Estimated by a model fitted to DFT

formula & symmetry & system & method & remark & result \\
\hline
Hf0.5Zr0.5O2 in hafnia's polar orthorhombic form, with Hf and Zr in alternate (001) planes & - & La substituting for Zr in the first coordination shell of an extra Mn atom between lattice sites & ML-estimated HSE06 & shallow levels aren't counted & transition level above valence band (+2/+1) 2.3 eV \\
InGaZnO4 & P2/m & Na on Zn's site next to Sn on Ga's site, an ordered alloy & ML-predicted HSE06 & shallow levels aren't counted & ε(+1/0) − E_V 0.1 eV \\
wurtzite ZnO & P63mc & one C atom in place of a host O atom directly beside Sn occupying one Zn site & estimated HSE06 & shallow levels aren't counted & transition level for +2/+1 relative to the VBM 0.73 eV \\
α-quartz SiO2 & - & C substituting for O with a single Li interstitial as its nearest neighbour & ML-predicted HSE06 & shallow levels aren't counted & transition level for 0/-1 relative to the VBM 4.35 eV \\
monoclinic HfO2 & - & Cd atom occupying a Hf site paired with Sn substituting for Hf & ML-estimated HSE06 & shallow levels aren't counted & E(0/-2) − E_VBM 1.17 eV \\
h-BN & P6$_3$/mmc & complex of a substitutional Ge impurity at the B site and interstitial vanadium & surrogate HSE06 hybrid DFT & shallow levels aren't counted & (0/-1) acceptor level above the valence band 5.04 eV \\
zinc-blende InP & F-43m & Y atom occupying an In site beside a Li_In substitution & ML-HSE06 & shallow levels aren't counted & transition level above valence band (0/-1) 0.2 eV \\
zircon-type HfSiO4 & - & complex of Si substituting for Hf and an extra, interstitial Ni atom & ML-predicted HSE06 & shallow levels aren't counted & E(-2/-3) − E_VBM 7.03 eV \\
zinc-blende AlAs & - & Ta on Al's site next to a vacancy of Al & estimated HSE06 & shallow levels aren't counted & thermodynamic +2/+1 level above the valence band 0.01 eV \\
bixbyite Y2O3 & - & first-neighbour pair formed by La on the Y sublattice and substitutional F on the O site & ML-predicted HSE06 & shallow levels aren't counted & +1/0 thermodynamic level (from VBM) 5.03 eV \\
diamond cubic Si & Fd-3m & Na on Si's site next to interstitial vanadium (V, which isn't a vacancy) & surrogate HSE06 hybrid DFT & shallow levels aren't counted & (2+/+) thermodynamic transition level above the valence band edge 0.23 eV \\
argutite (GeO2) & - & La-on-Ge substitution with Li occupying one Ge site as its nearest neighbour & ML-estimated HSE06 & shallow levels aren't counted & (-2/-3) level measured from the valence band maximum 2.35 eV \\
diamond & - & Ge on C's site next to K on C's site & estimated HSE06 & shallow levels aren't counted & thermodynamic -1/-2 level above the valence band 4.47 eV \\
cuprite (Cu2O) & - & As_Cu substitution next to Zr at a Cu site & ML-predicted HSE06 & shallow levels aren't counted & E(+2/+1) − E_VBM 0.38 eV \\
anatase TiO2 & - & complex of As in place of one Ti atom and the Ti vacancy & ML-HSE06 & shallow levels aren't counted & +1/-3 thermodynamic level (from VBM) 1.8 eV \\
hexagonal La2O3 & P-3m1 & Sc on La's site next to Sn on La's site & ML-HSE06 & shallow levels aren't counted & thermodynamic charge transition level (-1/-3) from the valence band 4.82 eV \\
2H-AlN & - & O on N's site next to Zr on Al's site & ML-predicted HSE06 & shallow levels aren't counted & (+2/+1) level measured from the valence band maximum 3.62 eV \\
bixbyite In2O3 & Ia-3 & O monovacancy directly beside interstitial F & estimated HSE06 & shallow levels aren't counted & position of the +2/+1 level above the VBM 0.15 eV \\
rock-salt MgO & - & P_O-Zn_Mg complex & ML-estimated HSE06 & shallow levels aren't counted & ε(0/-1) − E_V 2.88 eV \\
zircon (ZrSiO4) & - & interstitial N beside a Fe atom at an interstitial site & ML-predicted HSE06 & shallow levels aren't counted & transition level above valence band (-1/-2) 5.42 eV \\
zinc-blende GaSb & - & vacancy of Sb next to interstitial F & ML-HSE06 & shallow levels aren't counted & position of the 0/-2 level above the VBM 0.67 eV \\
beta-Ga2O3 & C2/m & B_Ga-V_O complex & ML-estimated HSE06 & shallow levels aren't counted & E(+2/0) − E_VBM 3.29 eV \\
germanium & - & single Mn interstitial directly beside Co on the Ge sublattice & ML-predicted HSE06 & shallow levels aren't counted & thermodynamic +1/0 level above the valence band 0.38 eV \\
rutile SnO2 & - & K substituting for Sn next to Nb substituting for Sn & ML-HSE06 & shallow levels aren't counted & +1/0 ionization level above the VBM 0.43 eV \\